# Values estimated by a neural network for possibly hypothetical materials (not simulated directly)

Crystal  Space group  Functional  Electron effective mass m* [m_0]
In2Ga2GeC4  P1  ML-r²SCAN  0.133
C13H15O4P  P2_1  ML-r²SCAN  7.2